Surrogate-model predictions

[ML-estimated HSE06] zinc-blende CdTe, complex of one In atom in place of a host Cd atom and a single N interstitial at nearest-neighbour separation (remark: shallow levels aren't counted): energy of the +2/+1 transition below the conduction band bottom = 1.47 eV
[estimated HSE06] ferroelectric orthorhombic HfO2, Mg_Hf-Sn_Hf pair: binding energy (positive if they attract) (Fermi level at mid-gap) = 0.12 eV
[surrogate HSE06] InGaZnO4 [P2/m], N on O's site next to Ta on Ga's site, an ordered alloy: binding energy (positive if they attract) (N_O(-1) + Ta_Ga(+2) → N_O–Ta_Ga(+1)) = 1.17 eV
[surrogate HSE06] β-Ga2O3, Lu on Ga's site next to interstitial K: binding energy with the Fermi level at the conduction band's bottom = 0.09 eV